{"formula": "Hg3TlF6", "sg": "Pna21, no. 33", "xc": "ML-r2SCAN+U and HSE06", "elastic stiffness C66 [GPa]": 13}
{"formula": "LaRh2Ge2", "sg": "I4/mmm, no. 139", "xc": "ML-r²SCAN", "elastic stiffness C66 [GPa]": 95}
{"formula": "AlTi3O7", "sg": "P21/m, no. 11", "xc": "ML-r2SCAN+U", "elastic stiffness C66 [GPa]": 93}
{"formula": "ZrMo4", "sg": "C2/m", "xc": "ML-r²SCAN", "elastic stiffness C66 [GPa]": 73}
{"formula": "Y2Ir4GeSi3", "sg": "P-4m2, no. 115", "xc": "ML-r²SCAN", "elastic stiffness C66 [GPa]": 83}
{"formula": "NaBaTlF6", "sg": "P212121, no. 19", "xc": "ML-r2SCAN+U", "elastic stiffness C66 [GPa]": 20}
{"formula": "Hg2AcNbO6", "sg": "Pc", "xc": "ML-r²SCAN", "elastic stiffness C66 [GPa]": 39}
{"formula": "GdIr2Ga2", "sg": "P4/nmm, no. 129", "xc": "ML-r²SCAN", "elastic stiffness C66 [GPa]": 48}
{"formula": "BaGa2Si3NiO12", "sg": "P21/m, no. 11", "xc": "ML-r²SCAN", "elastic stiffness C66 [GPa]": 65}
{"formula": "La2FeTe4", "sg": "P-1, no. 2", "xc": "ML-r2SCAN+rVV10", "elastic stiffness C66 [GPa]": 21}
{"formula": "CoBi6TeO14", "sg": "P-1, no. 2", "xc": "ML-r2SCAN+U+rVV10", "elastic stiffness C66 [GPa]": 42}
{"formula": "Zn2Ag5Ge2BiSe6O4", "sg": "Fmm2", "xc": "ML-r²SCAN", "elastic stiffness C66 [GPa]": 16}